Machine-learning estimates for possibly hypothetical materials:

| Compound | Symmetry | Theory | Result |
|---|---|---|---|
| LaNpSe$_{4}$Tl$_{2}$ | P2/m | ML-r2SCAN+rVV10 | shear modulus 21.0 GPa |
| Au$_{2}$O$_{5}$TiZr | P6/mmm | ML-r2SCAN+U | formation energy -2.27 eV per atom |